formula, method, work function of the film minus that of the substrate [eV]
"cubic TiRu(100) on a body-centered cubic W(100) substrate, coincidence cell 3", ML-r²SCAN+rVV10, -0.35
P-6m2 TaN(11-20) on C2/m NbAs2(20-1), ML-r²SCAN+rVV10, -0.46
cubic Pd3Sn(100) on a hexagonal MnAs(10-10) substrate, ML-r²SCAN+rVV10, 0.06
orthorhombic MoP2(111) on a fcc Ni(100) substrate, ML-r²SCAN+rVV10, -0.25
cubic Mo3Ge(100) on a tetragonal YB4(001) substrate, ML-r²SCAN+rVV10, -0.44
cubic YMg(100) on an orthorhombic BiTi8O7(010) substrate, ML-r²SCAN+rVV10, -0.36
face-centered cubic Rh(110) on a TiAl3-type NbGa3(001) substrate, ML-r²SCAN+rVV10, 0.16
monoclinic TaAs2(20-1) on a hexagonal Mg(0001) substrate, ML-r²SCAN+rVV10, 1.33
α-Tl(0001) on a hexagonal PtSn(10-10) substrate, ML-r²SCAN+rVV10, -0.85
orthorhombic Fe3Al2Si4(010) on a D03 Fe3Si(110) substrate, ML-r²SCAN+rVV10, -0.55
Pm-3m FeNi3(111) on Fm-3m NbN(100), ML-r²SCAN+rVV10, 1.94
Pm-3m ScAl3(100) on P4/mbm Nb3B2(100), ML-r²SCAN+rVV10, 0.57